Within ML-r²SCAN+rVV10 with HSE06 band edges, Co(0001) on LaAlO3(10−14) (rhombohedral perovskite structure) is found to have an electron Schottky barrier of 1.56 eV.

the CoAl(110)/zircon-structured HfSiO4(101) interface was studied in ML-r²SCAN+rVV10 with HSE06 band edges, where its electron Schottky barrier equals 3.48 eV.

Within ML-r²SCAN+rVV10 with HSE06 band edges, Sb(0001) on YAlO3(100) (orthorhombic perovskite structure) is found to have an electron Schottky barrier of 3.80 eV.

Within ML-r²SCAN+rVV10 with HSE06 band edges, Na(110) on SiO2(101) (α-cristobalite structure) is found to have an electron Schottky barrier of 2.02 eV.